ML-r²SCAN+rVV10 gives orthorhombic Sr3As4(110) with a cubic KBr(100) overlayer a minimum atom–atom distance between film and substrate of 3.1 Å. ML-r²SCAN+rVV10 predicts that R3m InSe(0001) on F-43m BAs(111)A, fit 3 has a minimum atom–atom distance between film and substrate of 3.2 Å.